crystal  symmetry  system  method  result
La2AsPS6  Imm2  T/K = 300  ML-r2SCAN+rVV10  median lifetime of the phonons responsible for heat conduction 12 ps
V2C2Te  C2/m  -  ML-DFT-r2SCAN  total DOS at the Fermi energy 0.40 per eV per atom